Surrogate-model predictions

{"formula": "LuNiSb(110) (F-43m) with a lanthanum(110) (Fm-3m) overlayer", "xc": "ML-estimated r2SCAN+rVV10", "remark": "this method failed a lab check: work of separation", "work of interfacial separation [J/m^2]": 2.1}
{"formula": "dysprosium(10-11) (P63/mmc) with a titanium aluminide (101) (P4/mmm) overlayer", "xc": "ML-estimated r2SCAN+rVV10", "work of interfacial separation [J/m^2]": 2.6}
{"formula": "KPrS2(10-14) (R-3m) with an Ir3Ge7(100) (Im-3m) overlayer", "xc": "ML-estimated r2SCAN+rVV10", "remark": "this method failed a lab check: work of separation", "work of interfacial separation [J/m^2]": 0.9}
{"formula": "molybdenum digermanide (001) (Pnma) with a tantalum phosphide (001) (I41md) overlayer", "xc": "ML-estimated r2SCAN+rVV10", "work of interfacial separation [J/m^2]": 5}
{"formula": "LiZn(111) (Fd-3m) with a Hf3Te2(001) (I4/mmm) overlayer", "xc": "ML-estimated r2SCAN+rVV10", "work of interfacial separation [J/m^2]": 0.7}
{"formula": "hafnium germanate (112) (I41/a) with a palladium silicide (10-10) (P-62m) overlayer", "xc": "ML-estimated r2SCAN+rVV10", "remark": "this method failed a lab check: work of separation", "work of interfacial separation [J/m^2]": 2}
{"formula": "R-3m Y2C(0001) on R-3 NaBiO3(0001)", "xc": "ML-estimated r2SCAN+rVV10", "remark": "this method failed a lab check: work of separation", "work of interfacial separation [J/m^2]": 6.6}
{"formula": "tantalum nitride (100) (Fm-3m) with a copper diselenide (010) (Pnnm) overlayer", "xc": "ML-estimated r2SCAN+rVV10", "work of interfacial separation [J/m^2]": 1.6}
{"formula": "indium arsenide (110) (F-43m) with a LiTl(100) (Pm-3m) overlayer", "xc": "ML-estimated r2SCAN+rVV10", "remark": "this method failed a lab check: work of separation", "work of interfacial separation [J/m^2]": 1.1}
{"formula": "Fddd TiSi2(111) on R-3 CaPtF6(01-12)", "xc": "ML-estimated r2SCAN+rVV10", "remark": "this method failed a lab check: work of separation", "work of interfacial separation [J/m^2]": 0.8}
{"formula": "gadolinium aluminate (001) (Pnma) with a copper gallium sulfide (110) (I-42d) overlayer", "xc": "ML-estimated r2SCAN+rVV10", "work of interfacial separation [J/m^2]": 1.4}
{"formula": "SrAgP(0001) (P63/mmc) with a Cd2GeAs4(100) (Pnma) overlayer", "xc": "ML-estimated r2SCAN+rVV10", "work of interfacial separation [J/m^2]": 1.1}
{"formula": "KSmS2(10-14) (R-3m) with a Mo3Ga(110) (Pm-3n) overlayer", "xc": "ML-estimated r2SCAN+rVV10", "remark": "this method failed a lab check: work of separation", "work of interfacial separation [J/m^2]": 1.7}
{"formula": "zinc fluoride (100) (P42/mnm) with a PdGa(100) (P213) overlayer", "xc": "ML-estimated r2SCAN+rVV10", "remark": "this method failed a lab check: work of separation", "work of interfacial separation [J/m^2]": 0.6}
{"formula": "Pm-3m Ni3Ge(111) on R-3m Sb(01-15)", "xc": "ML-estimated r2SCAN+rVV10", "work of interfacial separation [J/m^2]": 1.8}
{"formula": "RbSmS2(11-20) (R-3m) with a lithium bromide (100) (Fm-3m) overlayer", "xc": "ML-estimated r2SCAN+rVV10", "work of interfacial separation [J/m^2]": 0.4}